Rough figures, taken from calculations and perturbed at random

At the approximate HSE06 level, lanthanum on the hafnium site paired with magnesium on the hafnium site in monoclinic HfO₂ (remark: the host may rearrange around La_Hf–Mg_Hf(0); the host may rearrange around La_Hf–Mg_Hf(-1)) shows an acceptor ionization energy (0/-1) of 1.24 eV. According to approximate HSE06, Cd on Ga's site next to In on Ga's site in wurtzite GaN [P63mc] has a binding energy Eb (energy released on pairing) for Cd_Ga× + In_Ga× → (Cd_Ga–In_Ga)× of -0.08 eV. According to approximate HSE06, nitrogen on the oxygen site paired with nitrogen on the oxygen site in beta-Ga₂O₃ [C2/m] has a binding energy Eb (energy released on pairing) for N_O′ + N_O′ → (N_O–N_O)′′ of -0.41 eV. At the approximate HSE06 level, carbon on the aluminum site paired with silicon on the aluminum site in corundum (Al₂O₃) (remark: C_Al–Si_Al(-3) has rearranged away from the named sites; the host may rearrange around C_Al–Si_Al(-3); C_Al–Si_Al(-4) can rearrange into a lower defect; C_Al–Si_Al(-4) has rearranged away from the named sites; the host may rearrange around C_Al–Si_Al(-4); C_Al–Si_Al(-4) may not be converged) shows a (-3/-4) defect level above the top of the valence band of 7.43 eV. At the approximate HSE06 level, F on C's site next to Ti on Si's site in 4H-SiC [P63mc] shows a binding energy Eb (energy released on pairing) for F_C••• + Ti_Si× → (F_C–Ti_Si)••• of 0.46 eV.